Surrogate-model predictions

monoclinic ZrO2 (P21/c), substitutional Mo on the Zr sublattice paired with substitutional Na on the Zr sublattice
functional: ML-HSE06
remark: shallow levels aren't counted
-1/-2 ionization level above the VBM: 3.41 eV

zinc-blende GaAs (F-43m), V_As vacancy paired with an extra, interstitial F atom
functional: ML-predicted HSE06
binding energy with the Fermi level at mid-gap: 1.62 eV

wurtzite ZnO, nearest-neighbour configuration of an interstitial Li atom and In at a site normally held by Zn
functional: ML-estimated HSE06
stabilization energy of the pair in In_Zn(+1) + Li_i(+1) → In_Zn–Li_i(+2): -0.49 eV

tungstenite (WS2) (P63/mmc), C on S's site next to Ga on S's site
functional: ML-HSE06
remark: shallow levels aren't counted
+1/0 level, VBM-referenced: 0.23 eV

4H-SiC (P63mc), B_C-Be_i pair
functional: ML-estimated HSE06
complex binding energy, B_C(-1) + Be_i(+2) → B_C–Be_i(+1): 2.05 eV

tetragonal SrTiO3, first-neighbour pair formed by Sb substituting for Ti and the Fe_Ti substitutional defect
functional: estimated HSE06
equilibrium binding energy at the host's own trapped hole's level: -0.02 eV

alpha-quartz GeO2 (P3121), titanium atom occupying a germanium site next to titanium in place of one germanium atom
functional: ML-estimated HSE06
remark: shallow levels aren't counted
E(+1/0) − E_VBM: 0.6 eV

wurtzite BeO (P63mc), 1NN complex of the Zr_Be substitutional defect with one Ag atom in place of a host Be atom
functional: ML-estimated HSE06
binding energy (positive if they attract) (between neutral defects): 4.87 eV

monoclinic HfO2, first-neighbour pair formed by K substituting for Hf and N at a site normally held by O
functional: surrogate HSE06
binding energy (positive if they attract) (K_Hf(-3) + N_O(-1) → K_Hf–N_O(-4)): -1.11 eV

bulk hexagonal BN, nearest-neighbour pair of interstitial Cu and the F_N substitutional defect
functional: surrogate HSE06
neutral-state association energy: 2.62 eV

orthorhombic Si2N2O, one F atom in an interstitial position and Mg at a site normally held by Si on neighbouring sites
functional: estimated HSE06
remark: shallow levels aren't counted
-2/-3 thermodynamic level below the CBM: 3.39 eV

α-Al2O3, As at a site normally held by Al and interstitial Na on neighbouring sites
functional: ML-HSE06
remark: shallow levels aren't counted
energy of the +3/+2 transition above the valence band top: 3.3 eV

wurtzite AlN, Zn_Al-Li_i complex
functional: ML-predicted HSE06
defect-pair binding energy for Zn_Al(0) + Li_i(+1) → Zn_Al–Li_i(+1): 0.3 eV

zinc-blende BAs, Si on the As sublattice with substitutional Sr on the B site as its nearest neighbour
functional: ML-predicted HSE06
remark: shallow levels aren't counted
energy of the +1/0 transition below the conduction band bottom: 1.64 eV

C (Fd-3m), complex of an Al_C substitution and a Li atom at an interstitial site
functional: ML-HSE06
remark: shallow levels aren't counted
position of the +1/0 level above the VBM: 0.29 eV

Nb, Zn_Nb–V_Nb complex, bcc
functional: estimated r2SCAN
activation energy for migration: 1 eV

alpha-quartz SiO2 (P3221), As on the Si sublattice and B occupying one Si site on neighbouring sites
functional: ML-estimated HSE06
association energy for As_Si(+1) + B_Si(0) → As_Si–B_Si(+1): 0.28 eV

LaAlO3, interstitial Ni with charge 0, rhombohedral
functional: surrogate HSE06
migration energy: 1.16 eV

β-Ga2O3 (C2/m), Li_i interstitial beside interstitial Cr
functional: ML-HSE06
binding energy (positive if they attract) (Cr_i(+1) + Li_i(+1) → Cr_i–Li_i(+2)): -0.22 eV

SiGe, ordered as zinc blende (the real alloy is random), substitutional As on the Ge site in the first coordination shell of the Nb-on-Ge substitution
functional: ML-HSE06
charge-neutral pair binding energy: 0.44 eV

hexagonal La2O3, B_La substitutional defect in the first coordination shell of Hf substituting for La
functional: ML-predicted HSE06
binding energy (positive if they attract) (B_La(-2) + Hf_La(+1) → B_La–Hf_La(-1)): 0.64 eV

wurtzite GaN, Li_Ga-O_i complex
functional: ML-HSE06
pair binding energy (Li_Ga(0) + O_i(+1) → Li_Ga–O_i(+1)): 2.16 eV

germanium, B on the Ge sublattice as a nearest neighbour of Na on the Ge sublattice
functional: estimated HSE06
binding energy evaluated at the conduction band's bottom: -0.26 eV

zircon, ZrSiO4, Nb_Si-Sn_Zr complex
functional: estimated HSE06
remark: shallow levels aren't counted
thermodynamic 0/-1 level above the valence band: 4.58 eV